These calculated values have been blurred a little, so none is exact.

The predicted band offset VBM(film) − VBM(substrate) for GaSb(110) on an Ag2SeO4(011) substrate, using approximate r²SCAN+rVV10 with HSE06 band edges, is 2.30 eV.
The approximate r²SCAN+rVV10 with HSE06 band edges functional places the band offset VBM(film) − VBM(substrate) for Ba2ZrS4(110) on a MoSe2(0001) substrate at about -0.49 eV.
In the case of AlN(10-10) on a TeO2(101) substrate, the band offset VBM(film) − VBM(substrate) from approximate r²SCAN+rVV10 with HSE06 band edges is about 0.82 eV.
For P4mm PbTiO3(100) on R3m MoS2(0001), the approximate r²SCAN+rVV10 with HSE06 band edges band offset VBM(film) − VBM(substrate) is about 0.34 eV.
[approximate r²SCAN+rVV10 with HSE06 band edges] The band offset VBM(film) − VBM(substrate) for AgAlS2(101) on a Cu2CdGeSe4(001) substrate is -0.8 eV.
For P-3m1 CaZn2As2(10-11) on Pa-3 PtP2(100), we find the approximate r²SCAN+rVV10 with HSE06 band edges band offset VBM(film) − VBM(substrate) to be 0.7 eV.
Next is orthorhombic SrZrO3(010) on a MgRh2O4(100) substrate, where approximate r²SCAN+rVV10 with HSE06 band edges puts the band offset VBM(film) − VBM(substrate) at about -1.37 eV.
For GeS(001) on a RuIn3(101) substrate, the band offset VBM(film) − VBM(substrate) expected from approximate r²SCAN+rVV10 with HSE06 band edges is -0.43 eV.
